Output of a DFT surrogate for real and hypothetical materials

* HfW2O8 (Pma2), (100) surface: an ML model of the study of adsorption in HSE06+D4 (starting from r²SCAN's structures) H adsorption energy (HSE06+D4) 0.12 eV
* Ti2IrPdAl2 (P-6m2): ML-r²SCAN B_0 165 GPa
* KGeO(PO4) (R32, rhombohedral), potassium vacancy (V_{K}) diffusion, ion charge: 1, path: the easiest: ML-HSE06 on a learned potential's paths diffusion energy barrier 0.94 eV
* Ir2CoSi (F-43m), (110) surface: ML-RPBE E_ad of Cl using RPBE -0.79 eV
* AlAs0.75P0.25/Si0.875Sn0.125 interface grown on GaAs(001): ML-HSE06 + spin-orbit coupling (remark: this method failed a lab check) VBM of the first layer relative to the second layer -0.74 eV
* Dy2InHf (Cmcm, orthorhombic), neutral hafnium monovacancy, Hf-rich: ML-r²SCAN+rVV10 E_form 1.92 eV
* AgAlSeTe (Cc, monoclinic), tellurium antisite on the aluminum site: ML-r²SCAN with HSE06 band edges (remark: further charges may be stable) (+1/0) donor level above the valence band 0.67 eV
* SrEuCo2Si2 (P4_2/mnm, tetragonal), neutral cobalt monovacancy, Co-rich: ML-r²SCAN E_form 1.17 eV
* 6H-SiC(0001) contacted by MgPd: ML-r²SCAN with HSE06 band edges (remark: this method failed a lab check) barrier height Φ_Bn 1.25 eV
* monoclinic ZrMo2O8 (C2/c, monoclinic), zirconium monovacancy: ML-HSE06 (remark: further charges may be stable) acceptor ionization energy (0/−1) 1.87 eV
* KNaSi2O5 (P-1, triclinic), oxygen monovacancy: ML-HSE06 (remark: further charges may be stable) (+1/0) donor level above the valence band 2.88 eV
* PrPdGa2 (Cmmm), (131) surface: ML-RPBE ΔE_COOH* (RPBE) -0.97 eV